# Output of a DFT surrogate (not first-principles results)

formula, functional, valence offset (film less substrate) [eV]
Cu2O(110) (Pn-3m)/SrBi2Ta2O9(100) (Cmc21) junction, ML-r2SCAN+rVV10 with HSE06 band edges, 2.40
Pa-3 SrN2O6(110) on I-42d CuGaN2(110), ML-r2SCAN+rVV10 with HSE06 band edges, -3.66
CaWO4(001) (I41/a)/K3AuO(100) (Pm-3m) junction, ML-r2SCAN+rVV10 with HSE06 band edges, -3.92
"Ge2Sb2Te5(0001) (P-3m1)/Sc2O2S(0001) (P63/mmc) junction, coincidence cell 2", ML-r2SCAN+rVV10 with HSE06 band edges, 1.25
Pmc21 AlGaN2(100) [wurtzite (11-20)] on P4mm BaTiO3(100), ML-r2SCAN+rVV10 with HSE06 band edges, 0.94
CaAgAs(0001) (P-62m)/GaSe(0001) (P-6m2) junction, ML-r2SCAN+rVV10 with HSE06 band edges, 2.10
P63mc GaN(10-10) on I-42d CuGaSe2(110), ML-r2SCAN+rVV10 with HSE06 band edges, -1.35
Nb2O5(100) (C2/c)/MgIn2S4(100) (Fd-3m) junction, ML-r2SCAN+rVV10 with HSE06 band edges, -1.56